Learned estimates of DFT results for materials that may not exist (not calculations):

When Ba7SrO11 (010) [P2/c] is calculated with ML-r2SCAN+rVV10, the estimated electronic band gap of the surface is 1.89 eV.
When Sc2AlN3 (100) [Pnma] is calculated with ML-r²SCAN, the estimated electronic band gap of the surface is 1.16 eV.